compound; theory; remark; unrelaxed work of adhesion [J m⁻²]
Lu3W/a-HfO2 gate stack; ML-DFT-r2SCAN; a learned potential made the glass; 3.82
Tc3Lu/a-SiO2 gate stack; ML-DFT-r2SCAN; a learned potential made the glass; 2.25
CoIn/a-HfO2 gate stack; ML-DFT-r2SCAN; a learned potential made the glass; 0.45
HfGa on amorphous HfO2; ML-DFT-r2SCAN; a learned potential made the glass; 2.48
crystalline Al3W/a-Al2O3 gate stack; ML-DFT-r2SCAN; a learned potential made the glass; 1.75
Au3Pt/a-ZrO2 gate stack; ML-DFT-r2SCAN; a learned potential made the glass; 0.69
crystalline Hf3PbN4/a-ZrO2 gate stack; ML-DFT-r2SCAN; a learned potential made the glass; 1.95
Pt3Mo/a-Al2O3 gate stack; ML-DFT-r2SCAN; a learned potential made the glass; 1.58
Zr3Nb/a-SiO2 gate stack; ML-DFT-r2SCAN; a learned potential made the glass; 3.11
crystalline MoScN2/a-Al2O3 gate stack, with 4.5 interfacial O atoms per nm²; ML-DFT-r2SCAN; a learned potential made the glass; 3.75
V3Ta/a-HfSiO4 gate stack; ML-DFT-r2SCAN; a learned potential made the glass; 2.43
Hf3W/a-ZrO2 gate stack; ML-DFT-r2SCAN; a learned potential made the glass; 4.31